Estimated by a model fitted to DFT

estimated r²SCAN+rVV10 predicts that a hexagonal MoN(11-20)/rhombohedral YOF(0001) stack (remark: this method failed a lab check: work of separation) has a work of separation of 0.72 J/m². estimated r²SCAN+rVV10 gives a trigonal Tm2O2S(0001)/cubic YNiBi(110) stack a work of separation of 1.42 J/m². estimated r²SCAN+rVV10 predicts that a cubic TiIr3(111)/cubic LaMg2(111) stack has a work of separation of 3.4 J/m². estimated r²SCAN+rVV10 predicts that a cubic Ta3Al2C(110)/monoclinic MgWO4(110) stack (remark: this method failed a lab check: work of separation) has a work of separation of 1.67 J/m². estimated r²SCAN+rVV10 predicts that the Ga(010)–δ-MoN-type MoN(0001) interface (remark: this method has passed no lab check, and failed one on pairs that react) has a work of separation of 2.15 J/m². estimated r²SCAN+rVV10 gives the Ag(001)–orthorhombic perovskite-type NaTaO3(120) interface (remark: this method failed a lab check: a work of adhesion's change between two substrates) a work of separation of 0.54 J/m². estimated r²SCAN+rVV10 predicts that a cubic ZrRh3(100)/α-Al(111) stack has a work of separation of 5.36 J/m². estimated r²SCAN+rVV10 predicts that a tetragonal Zr3Te(100)/tetragonal FePd(001) stack has a work of separation of 3.62 J/m².